ML-estimated incompressibility (the tantalum titanium carbide Ta0.99Ti0.01C0.98): 265 gigapascals